Estimated by a model fitted to DFT

formula  functional  remark  result
LiAlO2(100) (γ-LiAlO2 type)/Ga(010) interface  ML-predicted r2SCAN+rVV10  this method failed a lab check: a work of adhesion's change between two substrates  ideal work of separation (W_sep) 0.35 J m-2
film of P6_3mc MoN(11-20) on C2/m Pt3Si(11-1)  ML-predicted r2SCAN+rVV10  -  separation work 3.74 J m-2
P21/m Nb2Se3(10-1) on P-421m BaSe3(001)  ML-predicted r2SCAN+rVV10  this method failed a lab check: work of separation  separation work 0.34 J m-2
Fd-3m SrPd2(100) on P4/nmm ZrS(001)  ML-predicted r2SCAN+rVV10  -  separation work 1.44 J m-2
Cmcm ZrGe2(021) on Fm-3m NbC(100)  ML-predicted r2SCAN+rVV10  -  separation work 1.46 J m-2
P63/mmc Hf2S(0001) on I4/mmm Pt2Si(100)  ML-predicted r2SCAN+rVV10  -  separation work 4.47 J m-2
film of P4/mmm TiAlN2(110) [rock salt (100)] on P6_3/mmc NiSb(10-11)  ML-predicted r2SCAN+rVV10  -  separation work 2.09 J m-2
film of P2_1/m HfSe3(001) on P-43m Cu3TaS4(110)  ML-predicted r2SCAN+rVV10  -  separation work 0.51 J m-2
film of P6_3/mmc Ti2AlC(0001) on Pm-3m ScRh3(111)  ML-predicted r2SCAN+rVV10  -  separation work 4.86 J m-2
film of P4_12_12 Ti5Si4(100) on Pn-3m Cu2O(110)  ML-predicted r2SCAN+rVV10  this method failed a lab check: work of separation  separation work 3.41 J m-2
Pnma LaFeO3(100) on R-3m Sr3V2O8(01-12)  ML-predicted r2SCAN+rVV10  -  separation work 1.46 J m-2
film of P2_1/c TaON(100) on P4/nmm Ba2OTe(001)  ML-predicted r2SCAN+rVV10  -  separation work 0.77 J m-2
film of Fm-3m HoN(100) on Fm-3m ScN(100)  ML-predicted r2SCAN+rVV10  -  separation work 1.09 J m-2
film of P4_2/nmc HfO2(001) on I-42m Zr3GeO8(101)  ML-predicted r2SCAN+rVV10  -  separation work 1.83 J m-2
film of Fm-3m Pb(111) on Pnma PtSi(011)  ML-predicted r2SCAN+rVV10  -  separation work 1.46 J m-2
film of Pnnm Zr2Se(010) on P-3m1 HfS2(0001)  ML-predicted r2SCAN+rVV10  this method failed a lab check: work of separation  separation work 1.59 J m-2
ZrN(110) (rock salt type)/Ca(001) interface  ML-predicted r2SCAN+rVV10  this method has passed no lab check, and failed one on pairs that react  ideal work of separation (W_sep) 2.36 J m-2
film of Im-3m Na(100) on Cmcm NbB(001)  ML-predicted r2SCAN+rVV10  -  separation work 1.26 J m-2
film of P6/mmm MgB2(10-10) on P4/mbm Hf3Ge2(100)  ML-predicted r2SCAN+rVV10  -  separation work 4.62 J m-2
Pm-3m NdHg(111) on Pm-3m AuZn(110)  ML-predicted r2SCAN+rVV10  -  separation work 1.98 J m-2
film of Fm-3m ZrB12(111) on R-3m MgB9N(0001)  ML-predicted r2SCAN+rVV10  this method failed a lab check: work of separation  separation work 5.61 J m-2
P-3m1 Sb2Te(0001) on P42/nmc HfO2(001)  ML-predicted r2SCAN+rVV10  this method failed a lab check: work of separation  separation work 0.37 J m-2
film of F-43m ZnTe(100) on Fd-3m ZnRh2O4(100)  ML-predicted r2SCAN+rVV10  -  separation work 1.76 J m-2
film of P6/mmm VB2(10-12) on P6_3/mmc Er(0001)  ML-predicted r2SCAN+rVV10  -  separation work 4.05 J m-2
TaN-terminated Ta2N(11−21) (ε-Fe2N type)/V(110) interface  ML-predicted r2SCAN+rVV10  this method has passed no lab check, and failed one on pairs that react  ideal work of separation (W_sep) 4.62 J m-2
film of Pnma BaI2(001) on Cmcm CaPtO3(001)  ML-predicted r2SCAN+rVV10  -  separation work 0.79 J m-2
Pm-3m NiAl(111) on Cmcm CaAg(001)  ML-predicted r2SCAN+rVV10  -  separation work 2.42 J m-2
film of R-3m CuInO2(01-12) on I4_1/a ZrGeO4(112)  ML-predicted r2SCAN+rVV10  -  separation work 2.09 J m-2
film of Pm-3m LaPb3(110) on I4_1md NbP(001)  ML-predicted r2SCAN+rVV10  -  separation work 2.62 J m-2
IrO2(110) (rutile type)/Ag(001) interface  ML-predicted r2SCAN+rVV10  this method has passed no lab check, and failed one on pairs that react  ideal work of separation (W_sep) 1.82 J m-2
film of Im-3m W(110) on P6/mmm YbSi2(10-11)  ML-predicted r2SCAN+rVV10  -  separation work 3.51 J m-2
film of R-3c Ni3C(01-12) on P6/mmm AlB2(0001)  ML-predicted r2SCAN+rVV10  -  separation work 4.61 J m-2